The numbers that follow are not calculations or measurements: all are machine-learned estimates of what the specified method would give. Some random noise has been added.

In the case of the Mo(110)/HfO2(001) (tetragonal zirconia type) interface after the addition of a sheet density of 4.7e14 O atoms per cm² (remark: not checked against measurements), the relaxed interfacial work of separation from estimated r²SCAN is 1.8 J m⁻².
The estimated HSE value of the E_bind (positive if bound) for neutral pair from neutral constituents for a Sc–Be defect pair (ScSi–BeSi) in zinc-blende SiGe (No. 216, an ordered alloy) is 0.54 eV.
The table lists the estimated HSE complex binding energy (energy released on pairing) for neutral pair from neutral constituents for Na on Si's site next to interstitial Nb in zinc-blende SiGe (F-43m, an ordered alloy) as 2.70 eV.
For reference, the estimated HSE binding energy E_b for neutral pair from neutral constituents (energy cost of separating the pair) for a complex of a vanadium interstitial defect and a substitutional Zr atom in Ge is 1.79 eV.
At the estimated r²SCAN+rVV10 level, the film-substrate work of separation (including relaxation, with the impurity remaining on the surface where it is more stable) for wurtzite-type ZnO(10-10) coated with Ir(111), with 13.9 Ti atoms per square nanometre at the boundary (remark: this method failed a lab check: a work of adhesion's change between two substrates) is 3.3 J m⁻².
Within estimated r²SCAN, the relaxed adhesion energy (work per area to split the interface, minimized over which surface keeps the impurity) for Sb(0001) on X1 oxyorthosilicate-type La2SiO5(100) with Ti at a coverage of 2.33 ML where the two meet (remark: not checked against measurements) comes to 0.2 J m⁻².
According to estimated HSE, the binding energy (neutral defects, energy released on pairing) for Cr_Zn-Ti_Zn in cubic ZnSe equals 0.9 eV.
The value we adopt for the estimated r²SCAN film-substrate work of separation (including relaxation, with the impurity remaining on the surface where it is more stable) of Sn(100) on antifluorite-type Li2O(111) with S at 13.7 atoms per nm² trapped beneath the film (remark: not checked against measurements) is about 0.1 J m⁻².
When a La_B-Ta_B pair in hexagonal boron nitride is treated with estimated HSE, the pairing energy (> 0 is attractive) for neutral pair from neutral constituents is 2.11 eV.
The value we adopt for the estimated HSE binding energy (positive if they attract) (between neutral defects) of the Mo interstitial next to a P dopant on a Te site in zinc-blende cadmium(II) telluride is 1.75 eV.
Estimated HSE binding energy (positive if they attract) (between neutral defects) for F on O's site next to F on O's site in monoclinic ZrO2 (P21/c): 0.4 eV.
The estimated r²SCAN relaxed film-substrate work of separation for the Zn(0001)/FeB-type HfSi(111) boundary decorated with Cl at an areal density of 6.2 nm^-2 (remark: not checked against measurements) is 0.1 J m⁻².
The estimated r²SCAN+rVV10 prediction for the relaxed film-substrate work of separation of an interface holding 9.0 O atoms per square nanometre between Cu(111) and monoclinic tungsten trioxide-type WO3(010) (remark: this method failed a lab check: a work of adhesion's change between two substrates) is 0.3 J m⁻².
Property: binding energy of the complex (> 0 is attractive) for neutral pair from neutral constituents; system: the barium-tungsten pair (Ba(Y)–W(Y)) in C-type yttrium sesquioxide; estimated HSE value: about 2.0 eV.
Density functional theory with estimated HSE puts the binding energy (neutral defects, isolated defects minus complex) for the complex formed by a substitutional Na atom and a substitutional Mo atom in elemental silicon at 1.9 eV.
Estimated HSE puts the pair binding energy for neutral pair from neutral constituents (positive means attraction) for a Bi atom occupying a Si lattice site next to a Ni interstitial in zincblende SiGe (long-range-ordered alloy) at 0.3 eV.
